Neural-network predictions for possibly hypothetical materials:

At the ML-r2SCAN level, neutral V_Ge in ordered ZrGe0.25Si0.75 (space group P2_1/m, monoclinic) (Ge-rich) shows a formation energy of 2.76 eV. According to ML-r2SCAN, neutral V_B in Ti2NbB2 (space group P4/mbm, tetragonal) (B-rich) has a formation energy of 3.00 eV.